{"formula": "Nd3TaO7", "sg": "Cmcm", "xc": "ML-hybrid DFT (HSE06)", "remark": "4f levels left out", "predicted lowest direct bandgap [eV]": 5.18}
{"formula": "F64 Sb1 Si15", "sg": "P-43m", "xc": "ML-DFT (r2SCAN)", "predicted lowest direct bandgap [eV]": 1.17}
{"formula": "Cu3 Sb4 Zr3", "sg": "I-43d", "xc": "ML-r2SCANh", "predicted lowest direct bandgap [eV]": 0.89}
{"formula": "H10 O3 Sr6", "sg": "P3_2", "xc": "ML-r2SCAN+rVV10", "predicted lowest direct bandgap [eV]": 3.80}
{"formula": "Br6 Li1 Rb2 Ru1", "sg": "C2/m", "xc": "ML-hybrid DFT (HSE06)", "predicted lowest direct bandgap [eV]": 1.94}
{"formula": "B7 Br1 Mn3 Se13", "sg": "F-43c", "xc": "ML-hybrid DFT (HSE06)", "predicted lowest direct bandgap [eV]": 2.72}
{"formula": "Ag1 Er1 P2 Se6", "sg": "P-31c", "xc": "ML-r2SCAN+rVV10", "remark": "4f levels left out", "predicted lowest direct bandgap [eV]": 2.01}
{"formula": "Li3 O6 V2", "sg": "Cmmm", "xc": "ML-hybrid DFT (HSE06)", "predicted lowest direct bandgap [eV]": 2.53}
{"formula": "Al9 Ca6 P3 Te14", "sg": "Pbca", "xc": "ML-r2SCAN+rVV10", "predicted lowest direct bandgap [eV]": 1.77}
{"formula": "C11H6Cl2FHo", "sg": "P-1", "xc": "ML-hybrid DFT (HSE06)", "remark": "4f levels left out", "predicted lowest direct bandgap [eV]": 3.54}
{"formula": "S7 Sc4 Sr1", "sg": "P-3m1", "xc": "ML-HSE06+D3", "predicted lowest direct bandgap [eV]": 2.57}
{"formula": "Ba5 Ge4 O18 Sb4", "sg": "C2/m", "xc": "ML-r2SCAN+U", "predicted lowest direct bandgap [eV]": 2.86}